Estimates, from a fitted model

Columns: ML-estimated volume per atom V₀ [Å³]; ML-estimated thermal conductivity k [W/(cm K)]; ML-estimated melting point [K]; ML-estimated nanoindentation hardness [gigapascals]
Ag1 F6 Rh1 Tl2 = 16.02 0.0060 866 1.64
ZrFe2Te2O11 = 11.51 0.068 1509 8.8
K1 O6 Re1 Sr2 = 14.86 0.017 1763 4.93
Ce<sub>0.97</sub>La<sub>0.03</sub>CuGa<sub>3</sub> = 18.90 0.20 1269 4.28
Cd2 Cl1 Co1 O3 = 14.50 0.026 1337 2.96
Ga1 H5 N1 O3 Si5 = 14.38 0.033 759 3.88
Ba1 O8 V2 Zr1 (C2/m) = 16.00 0.028 1805 4.64
Cu2 O1 Si4 = 14.82 0.09 1113 8.0